Estimates, from a fitted model

Columns: ML-estimated photoemission threshold [electronvolts]; ML-estimated volume per atom [Å³]
BiCI6 6.14, 39
Mg2NiP2 4.72, 16.4
Sr2CaP2 3.64, 29
diyttrium triselenide 5.80, 28
SrPtO3 5.99, 12.4
CsNa2As 2.12, 30
dicesium selenide [P2_12_12_1, no. 19] 3.41, 44
NiCSN 6.52, 14.6